Estimated by a model fitted to DFT

Within surrogate r²SCAN+rVV10, the TiSi2(010) [Cmcm]/InSe(0001) [P-6m2] interface (remark: this method failed a lab check: work of separation) is found to have a work of interfacial separation of 1.1 J/m^2. Within surrogate r²SCAN+rVV10, the C49 ZrSi2(021)/orthorhombic Ru2Si(100) interface is found to have a work of interfacial separation of 4.7 J/m^2. Within surrogate r²SCAN+rVV10, the orthorhombic TiSi(001)/monoclinic NbTe2(20-1) interface is found to have a work of interfacial separation of 1.4 J/m^2. Within surrogate r²SCAN+rVV10, the cubic LaNi2(110)/monoclinic Zn3Mo2O9(001) interface (remark: this method failed a lab check: work of separation) is found to have a work of interfacial separation of 1.7 J/m^2. Within surrogate r²SCAN+rVV10, the cubic V3Si(111)/cubic BaSe(100) interface (remark: this method failed a lab check: work of separation) is found to have a work of interfacial separation of 1.1 J/m^2. Within surrogate r²SCAN+rVV10, the tetragonal WSi2(110)/cubic PbSe(111) interface (remark: this method failed a lab check: work of separation) is found to have a work of interfacial separation of 1 J/m^2. Within surrogate r²SCAN+rVV10, the cubic YPd3(110)/orthorhombic Hf3AlN(001) interface is found to have a work of interfacial separation of 4.1 J/m^2. Within surrogate r²SCAN+rVV10, K(110) on NbB(010) (CrB type) (remark: this method has passed no lab check, and failed one on pairs that react) is found to have a work of separation (WoS) of 0.7 J/m^2. Within surrogate r²SCAN+rVV10, the cubic ZnS(111)B/monoclinic PbTi3O7(001) interface is found to have a work of interfacial separation of 1 J/m^2. the cubic TiIr3(100)/tetragonal Ba2ZrO4(001) interface was studied in surrogate r²SCAN+rVV10 (remark: this method failed a lab check: work of separation), where its work of interfacial separation equals 1.1 J/m^2. Within surrogate r²SCAN+rVV10, the cubic NaBr(100)/trigonal BaZnO2(01-12) interface is found to have a work of interfacial separation of 0.7 J/m^2. the L10 MnPt(001)/cubic SrTl(110) interface was studied in surrogate r²SCAN+rVV10, where its work of interfacial separation equals 2.3 J/m^2. Within surrogate r²SCAN+rVV10, Pm-3n Mo3Si(100) on I41/amd WB(001) is found to have a work of interfacial separation of 4.5 J/m^2. Within surrogate r²SCAN+rVV10, the rock-salt NdTe(100)/hexagonal Mg(10-10) interface is found to have a work of interfacial separation of 0.9 J/m^2. the tetragonal Zr2Si(101)/monoclinic In2Ge2O7(111) interface was studied in surrogate r²SCAN+rVV10 (remark: this method failed a lab check: work of separation), where its work of interfacial separation equals 3.3 J/m^2. Within surrogate r²SCAN+rVV10, the cubic Fe4N(100)/orthorhombic YGe(001) interface is found to have a work of interfacial separation of 2.8 J/m^2.